# Values estimated by a neural network for possibly hypothetical materials (not simulated directly)

* Ag2Al2Se3S in C2, neutral silver vacancy, Ag-rich chemical potentials: ML-r2SCAN+rVV10 formation energy 0.90 eV
* Mg3AsN in Pm-3m, neutral nitrogen vacancy, N-rich chemical potentials: ML-DFT (r2SCAN) formation energy 4.27 eV
* ScMnIn2 in Cmcm, neutral manganese vacancy, Mn-rich chemical potentials: ML-DFT (r2SCAN) formation energy 0.53 eV
* Nb8Cu3NiO24 in P2_12_12, neutral oxygen vacancy, O-rich chemical potentials: ML-DFT (r2SCAN) formation energy 2.92 eV
* Ta5C4N in I4/m, neutral N vacancy, N-rich: ML-DFT (r2SCAN) formation energy 1.85 eV
* Cd2RhF6 in P4_2/mnm, neutral rhodium vacancy, Rh-rich chemical potentials: ML-DFT (r2SCAN) formation energy 0.52 eV
* Na2CuTi in Cmcm, neutral copper vacancy, Cu-rich chemical potentials: ML-DFT (r2SCAN) formation energy 0.80 eV
* Sr3Ga2Ge4 in C2/m, neutral germanium vacancy, Ge-rich chemical potentials: ML-DFT (r2SCAN) formation energy 1.20 eV
* CuEu30AsO32 in P4/mmm, neutral oxygen vacancy, O-rich chemical potentials: ML-DFT (r2SCAN) formation energy 6.02 eV
* dinickel silicide (Ni2Si) in P4/nmm, neutral nickel vacancy, Ni-rich chemical potentials: ML-DFT (r2SCAN) formation energy 1.16 eV
* Ti2Pd3Au6 in C2/m, neutral Au vacancy, Au-rich: ML-DFT (r2SCAN) formation energy 0.98 eV
* hafnium(IV) nitride (Hf3N4) in Pnma, neutral nitrogen vacancy, N-rich chemical potentials: ML-DFT (r2SCAN) formation energy 3.19 eV
* SbSiO3 in R-3, neutral oxygen vacancy, O-rich chemical potentials: ML-r2SCAN+rVV10 formation energy 5.55 eV
* HfZrSnO6 in P4_2nm, neutral hafnium vacancy, Hf-rich chemical potentials: ML-DFT (r2SCAN) formation energy 16.49 eV
* PtSi7O16 in C2, neutral oxygen vacancy, O-rich chemical potentials: ML-r2SCAN+U formation energy 2.78 eV
* tantalum oxyphosphate (TaO(PO4)) in Cmcm, neutral oxygen vacancy, O-rich chemical potentials: ML-DFT (r2SCAN) formation energy 4.73 eV